Task: estimate the ML-HSE06+SOC result for the Al0.3125Ga0.6875As–Al0.875Ga0.125As0.9375P0.0625 heterointerface (substrate: GaAs(001)).
Answer: predicted band gap Eg of the second layer 1.97 eV

Task: estimate the ML-HSE06+SOC result for the In0.125Ga0.875N–Cd0.0625Zn0.9375O heterointerface (substrate: GaN(0001)).
Answer: predicted band gap Eg of the second layer 2.30 eV

Task: estimate the ML-HSE06+SOC result for the In0.125Al0.875As–InP heterointerface (substrate: GaAs(001)).
Answer: predicted band gap Eg of the second layer 1.43 eV

Task: estimate the ML-HSE06+SOC result for the In0.0625Ga0.9375N–Cd0.125Zn0.875O heterointerface (substrate: GaN(0001)).
Answer: predicted band gap Eg of the second layer 2.13 eV

Q: What does ML-HSE06+SOC give for In0.75Al0.25As/Al0.6875Ga0.3125Sb on Al0.875Ga0.125Sb(001)?
A: The predicted band gap Eg of the second layer is 1.36 eV.

Q: What does ML-HSE06+SOC give for Al0.0625Ga0.9375As0.5625Sb0.4375/Al0.1875Ga0.8125As on GaAs(001)?
A: The predicted band gap Eg of the second layer is 1.52 eV.

Q: What does ML-HSE06+SOC give for Al0.6875Ga0.3125P0.625Sb0.375/AlAs on Ge(110)?
A: The predicted band gap Eg of the second layer is 1.97 eV.

Q: What does ML-HSE06+SOC give for In0.5Ga0.5As0.5Sb0.5/AlAs0.125Sb0.875 on GaSb(001)?
A: The predicted band gap Eg of the second layer is 1.49 eV.

Q: What does ML-HSE06+SOC give for Al0.8125Ga0.1875As/In0.0625Al0.25Ga0.6875P on GaSb(001)?
A: The predicted band gap Eg of the second layer is 0.526 eV.

Task: estimate the ML-HSE06+SOC result for In0.875Ga0.125As0.125P0.875/In0.0625Al0.625Ga0.3125As0.4375Sb0.5625 on InP(001).
Answer: predicted band gap Eg of the second layer 1.46 eV

Q: What does ML-HSE06+SOC give for the In0.125Al0.125Ga0.75As0.625P0.375–Hg0.3125Zn0.6875S0.5Se0.5 heterointerface (substrate: In0.4375Ga0.5625P(001))?
A: The predicted band gap Eg of the second layer is 1.65 eV.

Task: estimate the ML-HSE06+SOC result for Zn0.6875Mg0.3125Se/Ge on GaAs(001).
Answer: predicted band gap Eg of the second layer 0.72 eV

Task: estimate the ML-HSE06+SOC result for the In0.5Ga0.5P–AlAs0.1875P0.8125 heterointerface (substrate: GaAs(110)).
Answer: predicted band gap Eg of the second layer 2.00 eV

Task: estimate the ML-HSE06+SOC result for the In0.0625Ga0.9375As0.875P0.125–In0.75Ga0.25As0.3125P0.6875 heterointerface (substrate: GaAs(001)).
Answer: predicted band gap Eg of the second layer 1.23 eV

Task: estimate the ML-HSE06+SOC result for the GaAs0.6875P0.3125–Al0.75Ga0.25As0.75Sb0.25 heterointerface (substrate: Ge(110)).
Answer: predicted band gap Eg of the second layer 1.28 eV

Task: estimate the ML-HSE06+SOC result for the AlAs0.25P0.75–AlP heterointerface (substrate: GaP(001)).
Answer: predicted band gap Eg of the second layer 2.22 eV